Estimates, from a fitted model

# ML-estimated highest optical phonon frequency [cm-1]; ML-estimated Debye θ [K]; ML-estimated volume per atom V₀ [Å³/atom]; ML-estimated room-temperature thermal conductivity [W/(m K)]; ML-estimated compression modulus [GPa]
tetragonal Hf0.55Zr0.45SiO4 (I4_1/amd), 1000 644 10.91 10.4 235
Ca2FeN2, 700 436 16.08 5.3 85
Cl2O5, 1200 206 15.87 2.20 10.7
Sm4S3O4, 510 324 17.92 3.32 101
CuTe2Au, 190 156 24.1 3.28 35.2
EuRuO3, 610 408 11.75 4.80 193
Ca5P3H, 630 393 22.2 2.60 52
Ba2SiBrO6, 920 315 16.30 1.56 60